Rough figures, taken from calculations and perturbed at random

1. monoclinic zirconium(IV) oxide, complex of an interstitial F atom and O-site N ($\mathrm{F_{i}}$–$\mathrm{N_{O}}$): approximate DFT-HSE06 (remark: N_O–F_i can rearrange into a lower defect; F_i can rearrange into a lower defect) binding energy (positive if they attract) (N_O(-1) + F_i(-1) → N_O–F_i(-2)) 0 eV
2. alpha-aluminum(III) oxide, complex of an interstitial H atom and Al-site Ti ($\mathrm{H_{i}}$–$\mathrm{Ti_{Al}}$): approximate DFT-HSE06 binding energy (positive if they attract) (Ti_Al(0) + H_i(0) → Ti_Al–H_i(0)) 2.17 eV